* PtZnSi (F-43m): ML-r2SCAN meta-GGA interband ε2 (1.25 eV) 14.3